According to ML-r2SCAN meta-GGA, amorphous SiO2/HfO2 with an oxide layer of 50% Ca and 50% Mo (remark: a learned potential made the glass; this method failed a lab check; the HfO2 is largely crystalline) has a threshold shift of -0.52 V. According to ML-r2SCAN meta-GGA, amorphous SiO2/HfO2 with a mixed-oxide dipole layer (50% In, 50% Ta) (remark: a learned potential made the glass; this method failed a lab check; the HfO2 is largely crystalline) has a threshold shift of -0.12 V. At the ML-r2SCAN meta-GGA level, amorphous SiO2/HfO2 with an oxide layer of 75% Pm and 25% Sr (remark: a learned potential made the glass; this method failed a lab check; the HfO2 is largely crystalline) shows a threshold shift of -0.75 V. According to ML-r2SCAN meta-GGA, amorphous SiO2/HfO2 with a mixed-oxide dipole layer (75% In, 25% Yb) (remark: a learned potential made the glass; this method failed a lab check; the HfO2 is largely crystalline) has a threshold shift of -0.16 V. According to ML-r2SCAN meta-GGA, amorphous SiO2/HfO2 with an oxide layer of 50% Lu and 50% W (remark: a learned potential made the glass; this method failed a lab check; the HfO2 is largely crystalline) has a threshold shift of -0.10 V. At the ML-r2SCAN meta-GGA level, amorphous SiO2/HfO2 with a mixed-oxide dipole layer (75% V, 25% Al) (remark: a learned potential made the glass; this method failed a lab check; the HfO2 is largely crystalline) shows a threshold shift of -0.07 V. According to ML-r2SCAN meta-GGA, amorphous SiO2/HfO2 with an oxide layer of Pm (remark: a learned potential made the glass; this method failed a lab check; the HfO2 is largely crystalline) has a threshold shift of -0.55 V. At the ML-r2SCAN meta-GGA level, amorphous SiO2/HfO2 with a mixed-oxide dipole layer (75% Na, 25% In) (remark: a learned potential made the glass; this method failed a lab check; the HfO2 is largely crystalline) shows a threshold shift of -1.33 V. According to ML-r2SCAN meta-GGA, amorphous SiO2/HfO2 with a mixed-oxide dipole layer (75% La, 25% Nd) (remark: a learned potential made the glass; this method failed a lab check; the HfO2 is largely crystalline) has a threshold shift of -0.63 V. According to ML-r2SCAN meta-GGA, amorphous SiO2/HfO2 with a mixed-oxide dipole layer (75% Ga, 25% Ag) (remark: a learned potential made the glass; this method failed a lab check; the HfO2 is largely crystalline) has a threshold shift of -0.33 V. At the ML-r2SCAN meta-GGA level, amorphous SiO2/HfO2 with a mixed-oxide dipole layer (75% Pm, 25% La) (remark: a learned potential made the glass; this method failed a lab check; the HfO2 is largely crystalline) shows a threshold shift of -0.58 V. According to ML-r2SCAN meta-GGA, amorphous SiO2/HfO2 with a mixed-oxide dipole layer (75% Mo, 25% Pr) (remark: a learned potential made the glass; this method failed a lab check; the HfO2 is largely crystalline) has a threshold shift of -0.36 V.